// Al3K3As4: ML-estimated Debye temperature is 250 K
Here, Cr0.83Fe0.17 has an ML-estimated Debye temperature of 541 K.
The ML-estimated characteristic Debye temperature of hexagonal K3Nb7.4Ru0.6O21 [P63/mcm, hexagonal] is 359 K at ambient temperature.
The ML-estimated Debye temperature of Rh2Al9Ca is close to 415 K.